Surrogate-model predictions

ML-estimated r2SCAN+rVV10 predicts that a film of fcc Pd(111) on cubic ScSe(100) has an ideal work of separation (W_sep) of 3 J/m².
ML-estimated r2SCAN+rVV10 gives a film of hexagonal MgB₂(10-10) on bcc Mo(110) an ideal work of separation (W_sep) of 5 J/m².
ML-estimated r2SCAN+rVV10 gives a film of rhombohedral PrAlO₃(01-12) on tetragonal CuBSe₂(101) an ideal work of separation (W_sep) of 1.3 J/m².
ML-estimated r2SCAN+rVV10 gives F-43m CdS(111)A on Fm-3m PbTe(111) an ideal work of separation (W_sep) of 0.5 J/m².
ML-estimated r2SCAN+rVV10 predicts that a film of half-Heusler LiAlSi(110) on pyrochlore Lu₂Sn₂O₇(110) has an ideal work of separation (W_sep) of 1.6 J/m².
ML-estimated r2SCAN+rVV10 predicts that a film of antifluorite Ir₂P(111) on rhombohedral Pt₂Te₃(0001) has an ideal work of separation (W_sep) of 2 J/m².
ML-estimated r2SCAN+rVV10 predicts that a film of tetragonal HfO₂(101) on orthorhombic AlGaN₂(110) [wurtzite (10-10)] has an ideal work of separation (W_sep) of 2 J/m².
ML-estimated r2SCAN+rVV10 gives a film of orthorhombic BaH₂(001) on monoclinic Gd₃BiO₃(001) an ideal work of separation (W_sep) of 1.5 J/m².